Machine-learning estimates, not calculations

Formula	Method	Remark	Result
Pt2Te3(0001) (R-3m)/HfRu(111) (Pm-3m) stack	ML-predicted r2SCAN+rVV10	-	work of separation per unit area 2.24 J/m^2
P42/nmc Zn3P2(001) on P4/nmm Bi2OS2(001)	ML-predicted r2SCAN+rVV10	-	work of separation per unit area 0.74 J/m^2
Fm-3m Au(100) on I4/mmm Ba2PbO4(001)	ML-predicted r2SCAN+rVV10	this method failed a lab check: work of separation	work of separation per unit area 0.89 J/m^2
C2/m Hf2Te(100) on I-42d AgGaSe2(101)	ML-predicted r2SCAN+rVV10	this method failed a lab check: work of separation	work of separation per unit area 1.26 J/m^2
WSi2(001) (I4/mmm)/NiAl(110) (Pm-3m) stack	ML-predicted r2SCAN+rVV10	-	work of separation per unit area 3.04 J/m^2
P6222 NbSi2(0001) on P6/mmm MgB2(10-10)	ML-predicted r2SCAN+rVV10	-	work of separation per unit area 3.69 J/m^2
Ti3AlN(110) (Pm-3m)/PtSn2(110) (Fm-3m) stack	ML-predicted r2SCAN+rVV10	-	work of separation per unit area 2.95 J/m^2
Pbcn W2C(010) on Cmcm YSi(010)	ML-predicted r2SCAN+rVV10	-	work of separation per unit area 2.93 J/m^2
Mo2N(001) (I4_1/amd)/LaCu2(10-11) (P6/mmm) stack	ML-predicted r2SCAN+rVV10	-	work of separation per unit area 2.49 J/m^2
RuAl(110) (Pm-3m)/BiInO3(010) (Pna2_1) stack	ML-predicted r2SCAN+rVV10	this method failed a lab check: work of separation	work of separation per unit area 2.15 J/m^2
Sc(0001)/PbWO4(101) (scheelite type)	ML-predicted r2SCAN+rVV10	this method failed a lab check: a work of adhesion's change between two substrates	interface separation energy 2.48 J/m^2
Pm-3m NbRh3(100) on P63/mmc Dy(10-10)	ML-predicted r2SCAN+rVV10	-	work of separation per unit area 4.16 J/m^2
HfW2(111) (Fd-3m)/TiAl3(001) (I4/mmm) stack	ML-predicted r2SCAN+rVV10	-	work of separation per unit area 4.99 J/m^2
TlSe(100) (I4/mcm)/Mg3BN3(10-10) (P6_3/mmc) stack	ML-predicted r2SCAN+rVV10	-	work of separation per unit area 0.82 J/m^2
Cu(001)/PtCoO2(11−20) (delafossite type)	ML-predicted r2SCAN+rVV10	this method has passed no lab check, and failed one on pairs that react	interface separation energy 2.34 J/m^2
Ho(10-10) (P6_3/mmc)/CaAgP(10-10) (P-62m) stack	ML-predicted r2SCAN+rVV10	this method failed a lab check: work of separation	work of separation per unit area 2.64 J/m^2
YSe(100) (Fm-3m)/MgSe2(100) (Pa-3) stack	ML-predicted r2SCAN+rVV10	this method failed a lab check: work of separation	work of separation per unit area 1.46 J/m^2
W5Si3(110) (I4/mcm)/LaRu2(111) (Fd-3m) stack	ML-predicted r2SCAN+rVV10	-	work of separation per unit area 3.21 J/m^2
P4/mmm TaRu(111) on Cmcm ScSi(010)	ML-predicted r2SCAN+rVV10	-	work of separation per unit area 3.72 J/m^2
TiTc(110) (Pm-3m)/Al(100) (Fm-3m) stack	ML-predicted r2SCAN+rVV10	-	work of separation per unit area 4.09 J/m^2
Pm-3m Sr3SnO(100) on P42/nmc ZrO2(001)	ML-predicted r2SCAN+rVV10	this method failed a lab check: work of separation	work of separation per unit area 1.78 J/m^2
FeRh(100) (Pm-3m)/BaF2(110) (Fm-3m) stack	ML-predicted r2SCAN+rVV10	this method failed a lab check: work of separation	work of separation per unit area 0.91 J/m^2
LaCu2(10-10) (P6/mmm)/Li(110) (Im-3m) stack	ML-predicted r2SCAN+rVV10	-	work of separation per unit area 1.9 J/m^2
TaN(10-11) (P-62m)/HfMo2(100) (Fd-3m) stack	ML-predicted r2SCAN+rVV10	-	work of separation per unit area 4.42 J/m^2
CoSn2(101) (I4/mcm)/Ta2N(10-10) (P-31m) stack	ML-predicted r2SCAN+rVV10	-	work of separation per unit area 2.67 J/m^2
Ba2PCl(0001) (R-3m)/NaHoS2(0001) (R-3m) stack	ML-predicted r2SCAN+rVV10	-	work of separation per unit area 0.12 J/m^2
P-31m CaSb2O6(10-12) on F-43m BeSe(100)	ML-predicted r2SCAN+rVV10	-	work of separation per unit area 2.11 J/m^2
NiSb2(010) (Pnnm)/Pt2Ge(10-10) (P-62m) stack	ML-predicted r2SCAN+rVV10	-	work of separation per unit area 1.92 J/m^2
Pr(0001) (P6_3/mmc)/WN(0001) (P-6m2) stack	ML-predicted r2SCAN+rVV10	-	work of separation per unit area 4.38 J/m^2
PrB6(111) (Pm-3m)/LaS(100) (Fm-3m) stack	ML-predicted r2SCAN+rVV10	-	work of separation per unit area 1.21 J/m^2
Mg(10-10) (P6_3/mmc)/TmIn3(100) (Pm-3m) stack	ML-predicted r2SCAN+rVV10	-	work of separation per unit area 1.59 J/m^2
R-3m Sb(0001) on Fd-3m ZnAl2O4(111)	ML-predicted r2SCAN+rVV10	this method failed a lab check: work of separation	work of separation per unit area 1.17 J/m^2